the PbTiO3/CaTiO3 interface, pseudomorphic on KTa0.25Sb0.75O3(001) was studied in an ML model of a dielectric-dependent hybrid with spin–orbit coupling (remark: this method failed a lab check), where its valence band offset (PbTiO3 relative to CaTiO3) equals 1.10 eV.